Surrogate-model predictions for possibly hypothetical materials (not calculations).

At the ML-HSE06 level, CsTi₂Sn₁₄Sb₃O₄₀ (P2₁, monoclinic) shows an enthalpy of formation of -1.75 eV atom⁻¹.
According to ML-r2SCAN, PtY on top of amorphous SiO₂ (remark: a learned potential made the glass; this method failed a lab check) has an eWF of 3.27 eV.
According to ML-r²SCAN+rVV10 with HSE06 band edges, the Sb(0001)/ZnWO₄(010) (wolframite structure) interface has a φBn of 0.86 eV.
According to ML-r²SCAN+rVV10 with HSE06 band edges, Rb₂O(111) [Fm3̄m] on TlI(001) [Cmcm] has a hole barrier from Rb₂O into TlI of 1.48 eV.
According to ML-r²SCAN with hybrid band edges, the Si/amorphous Tm₀.₉Mg₀.₁O₁.₄₅ interface (remark: a learned potential made the glass; this method failed a lab check; 4f levels left out) has an electron injection barrier of 1.65 eV.
According to ML-HSE06, Sr3UO6 (R-3) has an ε_inf of 3.30.
According to an ML model of the study of a defect (r²SCAN, against HSE06's band edges), the hydrogen interstitial (Hᵢ) in Ac₂MgTiO₆ (R32, rhombohedral) (remark: further charges may be stable) has a defect formation energy E_f (EF at midgap, most favorable chemical potentials) of 0.95 eV.
At the ML-r2SCAN level, Tm6Ta5C11 (C222) shows an enthalpy of formation of -0.68 eV atom⁻¹.
At the ML-r2SCAN level, Cu₃F₈ (P2₁/c, monoclinic) shows an effective hole mass of 20.7 m₀.
At the ML model of the study of adsorption in HSE06+D4 (starting from r²SCAN+rVV10's structures) level, the (001) surface of RuSe2S (P21/m) shows an adsorption energy ΔE_H calculated with HSE06+D4 of -0.03 eV.
At the ML-r2SCAN level, amorphous SiO2/HfO2 with an oxide layer of 75% Ge and 25% Ga (remark: a learned potential made the glass; this method failed a lab check; the HfO2 is largely crystalline) shows a Vth shift of -0.006 V.
According to ML-r2SCAN, TiV₅In₂ (Pbam, orthorhombic) has a plasma frequency of 1.73 eV.